Values estimated by a neural network for possibly hypothetical materials (not first-principles results):

Dy₅Sc₈Au₂Se₉S₄ in P4̄m2; ML-r²SCAN; shear modulus 45.8 GPa